Calculated results with some random noise added

With approximate HSE06, we obtain for the nearest-neighbour pair of the Ta_Hf substitutional defect and C occupying one O site in ferroelectric orthorhombic HfO2 (remark: some electrons of C_O–Ta_Hf(-5) may be the host's own; C_O–Ta_Hf(-5) may not be converged) a E_C − ε(-3/-5) of 0.55 eV.